ML-r²SCAN+rVV10 with HSE06 band edges predicts that the cubic holmium monotelluride (100)/orthorhombic As<sub>2</sub>SO<sub>6</sub> (001) interface (remark: this method failed a lab check; 4f levels left out) has an electron Schottky barrier of 1.64 eV. ML-r²SCAN+rVV10 with HSE06 band edges gives the rhombohedral PtTe (0001)/rhombohedral alumina (01-12) interface, coincidence cell 2 (remark: this method failed a lab check) an electron Schottky barrier of 4.90 eV. ML-r²SCAN+rVV10 with HSE06 band edges gives the hexagonal ruthenium (10-10)/rhombohedral NaInS<sub>2</sub> (10-14) interface (remark: this method failed a lab check) an electron Schottky barrier of 0.28 eV. ML-r²SCAN+rVV10 with HSE06 band edges predicts that the hexagonal AuSn (10-11)/cubic lithium fluoride (100) interface (remark: this method failed a lab check) has an electron Schottky barrier of 5.58 eV.